Task: estimate the ML-r²SCAN result for the (101̄0) surface plane of Ti₅Sn₄ in P6₃/mcm, no. 193.
Answer: electron work function 4.41 eV

Q: What does ML-r²SCAN give for Se at infinite dilution in fcc Cu?
A: The solution enthalpy referenced to the pure solute element is 0.71 eV.

Q: What does ML-r²SCAN give for the (112̄1) surface plane of YCuSi in P6̄2m, no. 189?
A: The oxygen adsorption energy calculated with the r²SCAN functional is -2.55 eV.

Q: What does ML-r²SCAN give for La2Zn3Ga5 in P-4m2?
A: The plasma energy is 3.99 eV.